Rough figures, taken from calculations and perturbed at random

Within approximate HSE06, the C_Si-Cu_i pair in α-quartz SiO2 [P3221] (remark: the host may rearrange around C_Si–Cu_i(-1); C_Si–Cu_i(-2) can rearrange into a lower defect; the host may rearrange around C_Si–Cu_i(-2); some electrons of C_Si–Cu_i(-2) may be the host's own; C_Si–Cu_i can rearrange into a lower defect) is found to have a ε(-1/-2) above the valence band maximum of 7.83 eV.